Approximate values: calculated results with some random noise added.

The approximate HSE06 + SOC result for the electron Schottky barrier shift Δφ_Bn of S for Si in the film (site 1, with 4 Ti and 1 Si as neighbours) at a contact of amorphous Ti0.50Si0.50 on Si, sample 1 is about -0.08 eV.
Here the electron Schottky barrier shift Δφ_Bn for In_Si at the a-Ti0.50(Si,Ge)0.50/Si0.5Ge0.5 interface (wide sample 7, layer 4, site 1, nearest neighbors: 2 Ge, 2 Si) is given by approximate HSE06 + SOC as about 0.34 eV.
With the approximate r2SCAN (VASP, relaxed, spin orbit: False) functional, the electron Schottky barrier shift Δφ_Bn for substitutional In on Si site 1 of plane 2, with 4 Si nearest neighbors, in sample 4 of an amorphous Ti0.33Si0.67 contact to Si works out to 0.18 eV.
Evaluating the electron Schottky barrier shift Δφ_Bn for S_Si at the a-Ti0.50(Si,Ge)0.50/Si0.5Ge0.5 interface (wide sample 3, layer 3, site 2, nearest neighbors: 3 Ge, 1 Si) with approximate HSE06 + SOC gives about -0.52 eV.
The value we adopt for the approximate HSE06 + SOC electron Schottky barrier shift Δφ_Bn of the a-Ti0.50(Si,Ge)0.50/Si0.5Ge0.5 junction with Si replaced by Sb at site 3 of the amorphous layer (neighbors: 7 Ti + 2 Si, sample 2) is about 0.09 eV.
For the electron Schottky barrier shift Δφ_Bn of P_Si in the film at the a-Ti0.50(Si,Ge)0.50/Si0.5Ge0.5 interface (sample 11, site 1, coordination: 2 Ge, 2 Si), approximate r2SCAN (Ansatz, on VASP's structure) yields -0.13 eV.
Turning to In_Si at the a-Ti0.62(Si,Ge)0.38/Si0.5Ge0.5 contact (sample 3, plane 1, site 1, neighbors: 3 Ti, 2 Ge, 1 Si), the approximate r2SCAN (Ansatz, on VASP's structure, k points: 4, spin orbit: False) electron Schottky barrier shift Δφ_Bn amounts to about 0.1 eV.
With exchange and correlation described by approximate r2SCAN (Ansatz, unrelaxed, spin orbit: False), the electron Schottky barrier shift Δφ_Bn for Sb_Si at the a-Ti0.50(Si,Ge)0.50/Si0.5Ge0.5 contact (sample 2, plane 5, site 1, neighbours: 2 Ge, 2 Si) is -0.65 eV.
As for B substituting for Ge in plane 3 (site 3, 2 Ge and 2 Si neighbors) at the a-Ti0.50(Si,Ge)0.50/Si0.5Ge0.5 interface, sample 3, the electron Schottky barrier shift Δφ_Bn with approximate HSE06 + SOC comes out at about 0.47 eV.
